Properties predicted by machine learning for possibly hypothetical materials (not first-principles results).

Calculations on Immm CsS(011) on Fd-3m Ge(110), fit 2 with ML-r2SCAN+rVV10 (remark: this method failed a lab check) yield a work of separation of 0.39 J/m².
Calculations on Ru2Si(001) deposited on ZnGa2O4(100) with ML-r2SCAN+rVV10 (remark: this method failed a lab check) yield a work of separation of 2.33 J/m².
Calculations on Pnma NiSi(001) on P42/m PdS(001) with ML-r2SCAN+rVV10 (remark: this method failed a lab check) yield a work of separation of 2.30 J/m².
With ML-r2SCAN+rVV10, we obtain for Co2Al9(101) deposited on tetragonal PbTiO3(100) (remark: this method failed a lab check) a work of separation of 1.94 J/m².
Calculations on Gd2BiO2(101) deposited on FeSi(100) with ML-r2SCAN+rVV10 (remark: this method failed a lab check) yield a work of separation of 1.84 J/m².
With ML-r2SCAN+rVV10, we obtain for In(101) deposited on InSe(0001) (P63/mmc) (remark: this method failed a lab check) a work of separation of 0.33 J/m².
Calculations on P-3m1 HfTe2(0001) on P63mc ZnO(11-20) with ML-r2SCAN+rVV10 (remark: this method failed a lab check) yield a work of separation of 0.40 J/m².
With ML-r2SCAN+rVV10, we obtain for TaN(11-20) (P-62m) deposited on WSe2(0001) (remark: this method failed a lab check) a work of separation of 0.39 J/m².